TiOsSb3 in Pbcm | ML-r2SCAN | abs((N_↑ − N_↓)/(N_↑ + N_↓)) at EF: 1.2 %